Surrogate-model predictions

tetragonal Hf3Ge(110)/rhombohedral lanthanum aluminate (11-20) | ML-predicted r²SCAN+rVV10 (remark: this method failed a lab check: work of separation) | work of separation: 2.3 J/m²
hexagonal aluminum diboride (10-11)/hexagonal molybdenum diselenide (0001) | ML-predicted r²SCAN+rVV10 (remark: this method failed a lab check: work of separation) | work of separation: 0.4 J/m²
hexagonal tungsten diboride (10-12)/cubic scandium antimonide (100) | ML-predicted r²SCAN+rVV10 | work of separation: 2.13 J/m²
hexagonal rhenium(0001)/monoclinic Hf2Te(001) | ML-predicted r²SCAN+rVV10 | work of separation: 2.44 J/m²
Pm-3n Mo3Si(100) on Pm-3m LaSn3(111) | ML-predicted r²SCAN+rVV10 | work of separation: 2.72 J/m²
α-Ta(100)/cubic titanium nitride (100) | ML-predicted r²SCAN+rVV10 | work of separation: 2.9 J/m²
hexagonal iron monostannide (0001)/tetragonal barium tritelluride (101) | ML-predicted r²SCAN+rVV10 (remark: this method failed a lab check: work of separation) | work of separation: 1.48 J/m²
Cmcm BaPdS2(110) on Pnnm FeSe2(001) | ML-predicted r²SCAN+rVV10 | work of separation: 0.71 J/m²
P21/m Nb2Se3(10-1) on P21/m TaSe3(10-2) | ML-predicted r²SCAN+rVV10 | work of separation: 0.39 J/m²
NiAl(110) on Sr-ended SrZrO3(010) (orthorhombic perovskite structure) | ML-predicted r²SCAN+rVV10 (remark: this method failed a lab check: a work of adhesion's change between two substrates) | work of separation: 1.08 J/m²
Mn5Si3-type Y5Si3(10-10)/orthorhombic FeAl6(100) | ML-predicted r²SCAN+rVV10 | work of separation: 2.7 J/m²
orthorhombic Zr3AlN(021)/cubic PdCu3(110) | ML-predicted r²SCAN+rVV10 | work of separation: 4.05 J/m²
cubic ScPtSb(110)/cubic rubidium auride oxide (110) | ML-predicted r²SCAN+rVV10 | work of separation: 1 J/m²
orthorhombic Ir3Si4(100)/orthorhombic calcium hydride (001) | ML-predicted r²SCAN+rVV10 (remark: this method failed a lab check: work of separation) | work of separation: 2.4 J/m²
hexagonal NdGa2(10-11)/orthorhombic strontium hafnate (001) | ML-predicted r²SCAN+rVV10 (remark: this method failed a lab check: work of separation) | work of separation: 1.66 J/m²
tetragonal Y2BiO2(001)/rhombohedral yttrium iodide (0001) | ML-predicted r²SCAN+rVV10 (remark: this method failed a lab check: work of separation) | work of separation: 0.74 J/m²
Pm-3m RuAl(100) on P63/mmc NbSe2(0001) | ML-predicted r²SCAN+rVV10 | work of separation: 2.73 J/m²
monoclinic indium germanate (010)/tetragonal copper aluminum disulfide (101) | ML-predicted r²SCAN+rVV10 | work of separation: 1.19 J/m²
fcc platinum(100)/cubic rubidium chloride (110) | ML-predicted r²SCAN+rVV10 (remark: this method failed a lab check: work of separation) | work of separation: 0.6 J/m²
tetragonal molybdenum dioxide (101)/hexagonal LaCu2(10-10) | ML-predicted r²SCAN+rVV10 | work of separation: 3.01 J/m²
hexagonal titanium(0001)/tetragonal copper gallium diselenide (110) | ML-predicted r²SCAN+rVV10 (remark: this method failed a lab check: work of separation) | work of separation: 2.8 J/m²
barium(110)–lead(II) oxide (001) interface | ML-predicted r²SCAN+rVV10 (remark: this method failed a lab check: a work of adhesion's change between two substrates) | work of separation: 0.45 J/m²
cubic calcium(110)/cubic magnesium germanide (110) | ML-predicted r²SCAN+rVV10 (remark: this method failed a lab check: work of separation) | work of separation: 1.3 J/m²
monoclinic hafnium oxide (11-1)/cubic Li2AgSb(100) | ML-predicted r²SCAN+rVV10 | work of separation: 0.99 J/m²